A fitted model's guesses for possibly hypothetical materials (not first-principles results):

Compound; Space group; Method; n-type DOS effective mass [mₑ]
Cu5Ti8S18; P4_332; ML-HSE06 with spin–orbit coupling; 1.20
Hf2Pt2GaSb; I-42d; ML-r2SCAN meta-GGA; 1.70
C8H7PO3; Pc; ML-r2SCAN+rVV10; 5.8
Ba4NiC4N8F2; P2_1/c; ML-r2SCAN meta-GGA; 8.7